Surrogate-model predictions

Within estimated r2SCAN+rVV10, cubic TbZn(110) on a rhombohedral CaMgC₂O₆(101̄1) substrate (remark: this method failed a lab check: work of separation) is found to have a work per unit area to separate the interface into two free surfaces of 0.94 J m⁻².

cubic Ir(110) on a tetragonal Fe₂B(101) substrate was studied in estimated r2SCAN+rVV10, where its work per unit area to separate the interface into two free surfaces equals 4.7 J m⁻².

Within estimated r2SCAN+rVV10, R-3m RbNdS2(0001) on C2221 Y3TaO7(110) is found to have a work per unit area to separate the interface into two free surfaces of 0.33 J m⁻².

orthorhombic Ag₃Sn(001) on an orthorhombic BaZnOS(010) substrate was studied in estimated r2SCAN+rVV10 (remark: this method failed a lab check: work of separation), where its work per unit area to separate the interface into two free surfaces equals 0.66 J m⁻².

Within estimated r2SCAN+rVV10, orthorhombic RuSb₂(110) on a trigonal HfSe₂(0001) substrate is found to have a work per unit area to separate the interface into two free surfaces of 0.33 J m⁻².

hexagonal CuI(0001)B on a rhombohedral Bi₂Te₃(0001) substrate was studied in estimated r2SCAN+rVV10, where its work per unit area to separate the interface into two free surfaces equals 0.22 J m⁻².

Within estimated r2SCAN+rVV10, hexagonal WN(0001) on a cubic Na(100) substrate is found to have a work per unit area to separate the interface into two free surfaces of 2.8 J m⁻².

Within estimated r2SCAN+rVV10, tetragonal TiAl(001) on a hexagonal InGaO₃(0001) substrate (remark: this method failed a lab check: work of separation) is found to have a work per unit area to separate the interface into two free surfaces of 3.89 J m⁻².

trigonal SrSb₂O₆(112̄0) on an orthorhombic YAlO₃(110) substrate was studied in estimated r2SCAN+rVV10, where its work per unit area to separate the interface into two free surfaces equals 2.4 J m⁻².

Within estimated r2SCAN+rVV10, tetragonal Zr₂Si(101) on a tetragonal Sn(101) substrate is found to have a work per unit area to separate the interface into two free surfaces of 2.68 J m⁻².

Within estimated r2SCAN+rVV10, cubic YAg(111) on a cubic HoNiSb(110) substrate (remark: this method failed a lab check: work of separation) is found to have a work per unit area to separate the interface into two free surfaces of 2.16 J m⁻².

cubic ScAl₃(100) on a cubic FeRh(110) substrate was studied in estimated r2SCAN+rVV10, where its work per unit area to separate the interface into two free surfaces equals 3.62 J m⁻².

Within estimated r2SCAN+rVV10, cubic LuRh₂(100) on an orthorhombic YSi(001) substrate is found to have a work per unit area to separate the interface into two free surfaces of 3.21 J m⁻².

Within estimated r2SCAN+rVV10, trigonal Hf₂N₂S(0001) on a rhombohedral CaSnO₃(0001) substrate is found to have a work per unit area to separate the interface into two free surfaces of 0.58 J m⁻².

Within estimated r2SCAN+rVV10, orthorhombic TaB(111) on a cubic NbN(100) substrate is found to have a work per unit area to separate the interface into two free surfaces of 3.24 J m⁻².

Within estimated r2SCAN+rVV10, cubic AcH₂(111) on a cubic HoTl(111) substrate is found to have a work per unit area to separate the interface into two free surfaces of 1.47 J m⁻².

cubic BaMoO₃(100) on a cubic ErSb(100) substrate was studied in estimated r2SCAN+rVV10, where its work per unit area to separate the interface into two free surfaces equals 1.44 J m⁻².

Within estimated r2SCAN+rVV10, orthorhombic PdGe(111) on a cubic CoAl(100) substrate is found to have a work per unit area to separate the interface into two free surfaces of 4.78 J m⁻².

Within estimated r2SCAN+rVV10, tetragonal Ta₂Se(001) on a cubic PbS(100) substrate (remark: this method failed a lab check: work of separation) is found to have a work per unit area to separate the interface into two free surfaces of 0.4 J m⁻².

I41/amd Sn(100) on Fd-3m Ge(100) was studied in estimated r2SCAN+rVV10 (remark: this method failed a lab check: work of separation), where its work per unit area to separate the interface into two free surfaces equals 1.24 J m⁻².

Within estimated r2SCAN+rVV10, cubic PtSn₂(110) on a cubic InSb(110) substrate (remark: this method failed a lab check: work of separation) is found to have a work per unit area to separate the interface into two free surfaces of 1.02 J m⁻².

orthorhombic SiS₂(010) on a rhombohedral NaN₃(011̄2) substrate was studied in estimated r2SCAN+rVV10, where its work per unit area to separate the interface into two free surfaces equals 0.21 J m⁻².

Within estimated r2SCAN+rVV10, tetragonal NbTe₄(111) on a tetragonal NbIr(100) substrate is found to have a work per unit area to separate the interface into two free surfaces of 2.66 J m⁻².

Within estimated r2SCAN+rVV10, Sr(111) in contact with CaO(001) (remark: this method failed a lab check: a work of adhesion's change between two substrates) is found to have a reversible work per unit area to separate the interface into two free surfaces of 0.36 J m⁻².

Within estimated r2SCAN+rVV10, P6222 NbGe2(10-10) on Pm-3m TbZn(110) is found to have a work per unit area to separate the interface into two free surfaces of 2.88 J m⁻².

cubic NdMg₂(100) on a cubic HfN(100) substrate was studied in estimated r2SCAN+rVV10, where its work per unit area to separate the interface into two free surfaces equals 1.9 J m⁻².

Within estimated r2SCAN+rVV10, tetragonal Mo₃B₂(110) on a cubic Cu(100) substrate is found to have a work per unit area to separate the interface into two free surfaces of 4.2 J m⁻².

Within estimated r2SCAN+rVV10, Tl(0001) in contact with C54-type TiSi₂(111) (remark: this method has passed no lab check, and failed one on pairs that react) is found to have a reversible work per unit area to separate the interface into two free surfaces of 1.02 J m⁻².

Within estimated r2SCAN+rVV10, trigonal SnSe₂(0001) on a cubic MgSe₂(110) substrate is found to have a work per unit area to separate the interface into two free surfaces of 0.24 J m⁻².

orthorhombic ScGe(111) on an orthorhombic V₂C(010) substrate was studied in estimated r2SCAN+rVV10, where its work per unit area to separate the interface into two free surfaces equals 3.18 J m⁻².

Within estimated r2SCAN+rVV10, orthorhombic CaZrO₃(100) on a cubic ZnAl₂O₄(110) substrate is found to have a work per unit area to separate the interface into two free surfaces of 2.94 J m⁻².

Within estimated r2SCAN+rVV10, hexagonal YB₂(112̄0) on a cubic LaMg(111) substrate is found to have a work per unit area to separate the interface into two free surfaces of 2.57 J m⁻².